Machine-learning estimates, not calculations

P6/mmm LaCu2(10-11) on I41/a CaZnF4(001) / estimated r2SCAN+rVV10 (remark: this method failed a lab check: work of separation) / work of separation: 1.31 J/m²
TlInS<sub>2</sub>(10-12) with a MgBe<sub>2</sub>N<sub>2</sub>(0001) overlayer / estimated r2SCAN+rVV10 / work of separation: 0.37 J/m²
NaO(10-10) with an YGe(010) overlayer / estimated r2SCAN+rVV10 (remark: this method failed a lab check: work of separation) / work of separation: 1.42 J/m²
Pnma TiSi(001) on P63/mmc NbSe2(0001) / estimated r2SCAN+rVV10 / work of separation: 1.23 J/m²